Compound  Space group  Method  r2SCAN-calculated adsorption energy E_ads for OOH [eV]
Co1 Hf2 O5(023) surface  Cmcm  ML-r2SCAN  3.35